{"formula": "Sr3Ga2SnO8", "sg": "Cm", "xc": "ML-DFT-r2SCAN", "universal elastic anisotropy index": 0.46}
{"formula": "AsLuY", "sg": "I4/mmm", "xc": "ML-DFT-r2SCAN", "universal elastic anisotropy index": 0.229}
{"formula": "CuPr4Ti3", "sg": "P4/mmm", "xc": "ML-DFT-r2SCAN", "universal elastic anisotropy index": 0.48}
{"formula": "Cd4GePt", "sg": "P4/mmm", "xc": "ML-DFT-r2SCAN", "universal elastic anisotropy index": 0.29}
{"formula": "Ag2S2SiTe", "sg": "Cmc21", "xc": "ML-r²SCAN+rVV10", "universal elastic anisotropy index": 0.58}
{"formula": "CrF7V", "sg": "Cm", "xc": "ML-r²SCAN+U", "universal elastic anisotropy index": 3.2}
{"formula": "PtIr3F4", "sg": "I4/mmm", "xc": "ML-DFT-r2SCAN", "universal elastic anisotropy index": 4.5}
{"formula": "Ga4Ir3RhY2", "sg": "P-4m2", "xc": "ML-DFT-r2SCAN", "universal elastic anisotropy index": 0.40}
{"formula": "Sr4Zn8Ga5Ag7", "sg": "P1", "xc": "ML-DFT-r2SCAN", "universal elastic anisotropy index": 0.84}
{"formula": "Ni11Rh3Sc4SiTi12W", "sg": "R-3m", "xc": "ML-DFT-r2SCAN", "universal elastic anisotropy index": 0.161}
{"formula": "AsFeSr2", "sg": "Amm2", "xc": "ML-r²SCAN+rVV10", "universal elastic anisotropy index": 0.52}
{"formula": "Mo3Pt2Au", "sg": "I4mm", "xc": "ML-DFT-r2SCAN", "universal elastic anisotropy index": 0.64}
{"formula": "ordered In0.5Al0.5TlS3", "sg": "C2/c", "xc": "ML-DFT-r2SCAN", "universal elastic anisotropy index": 1.38}
{"formula": "CaSe4SrZr", "sg": "R-3", "xc": "ML-r²SCAN+rVV10", "universal elastic anisotropy index": 0.99}
{"formula": "Ca3Co5Ir10Rh3", "sg": "P4/mmm", "xc": "ML-DFT-r2SCAN", "universal elastic anisotropy index": 0.50}
{"formula": "NSbSe", "sg": "P3m1", "xc": "ML-r²SCAN+rVV10", "universal elastic anisotropy index": 7.0}
{"formula": "RbAg3S2", "sg": "C2/m", "xc": "ML-DFT-r2SCAN", "universal elastic anisotropy index": 1.04}
{"formula": "Al2Mg2Te5", "sg": "P-3m1", "xc": "ML-r²SCAN+rVV10", "universal elastic anisotropy index": 0.94}
{"formula": "HfInMgNi", "sg": "P4mm", "xc": "ML-DFT-r2SCAN", "universal elastic anisotropy index": 0.71}
{"formula": "F6InP", "sg": "R-3m", "xc": "ML-DFT-r2SCAN", "universal elastic anisotropy index": 3.4}
{"formula": "F6MoTi", "sg": "P21/c", "xc": "ML-r²SCAN+U+rVV10", "universal elastic anisotropy index": 7.3}
{"formula": "Ni2Si2Zn", "sg": "P4/nmm", "xc": "ML-DFT-r2SCAN", "universal elastic anisotropy index": 1.20}
{"formula": "Mn2P2Pr", "sg": "I4/mmm", "xc": "ML-DFT-r2SCAN", "universal elastic anisotropy index": 0.66}
{"formula": "CaLaCuNi2F12", "sg": "R-3", "xc": "ML-DFT-r2SCAN", "universal elastic anisotropy index": 0.93}
{"formula": "As3PtSe4Y8", "sg": "R-3m", "xc": "ML-DFT-r2SCAN", "universal elastic anisotropy index": 0.58}
{"formula": "Be2O7Si2Sr", "sg": "Pnma", "xc": "ML-DFT-r2SCAN", "universal elastic anisotropy index": 0.32}
{"formula": "IrSn3Zr27", "sg": "Pnma", "xc": "ML-DFT-r2SCAN", "universal elastic anisotropy index": 0.34}
{"formula": "Ge6HfZn", "sg": "P4/mmm", "xc": "ML-DFT-r2SCAN", "universal elastic anisotropy index": 0.56}
{"formula": "C2O6Sc18W6Zr", "sg": "P4/nmm", "xc": "ML-DFT-r2SCAN", "universal elastic anisotropy index": 0.128}
{"formula": "ordered La4As0.5P2.5", "sg": "I-4", "xc": "ML-DFT-r2SCAN", "universal elastic anisotropy index": 0.231}
{"formula": "CdGd2Li9O9Pt", "sg": "Fmm2", "xc": "ML-DFT-r2SCAN", "universal elastic anisotropy index": 0.31}
{"formula": "BaNi2Zn3", "sg": "Cmcm", "xc": "ML-DFT-r2SCAN", "universal elastic anisotropy index": 1.53}